Machine-learning estimates, not calculations

alpha-aluminum(III) oxide, complex of a Ni-on-Al substitution and Li at an interstitial site (Ni_{Al}–Li_{i}) by ML-hybrid DFT (HSE06) -> Eb for EF at midgap (isolated defects minus complex) 0.8 eV